formula, symmetry, system, theory, remark, transition level above valence band (+1/0) [eV]
Au₂O₄Sr, I4₁/a, interstitial Li (Liᵢ), ML-r2SCAN with HSE06 band edges, further charges may be stable, 2.68
InIrMgZr, F-43m, Sn atom occupying an In lattice site (Sn_In), ML-HSE06, further charges may be stable, 1.11
Mn3VTe4, P-43m, Te vacancy, ML-r2SCAN+rVV10 with HSE06 band edges, further charges may be stable, 0.59
Na3BP2, P21/c, Si on B's site, ML-DD-RSH-CAM, further charges may be stable, 1.32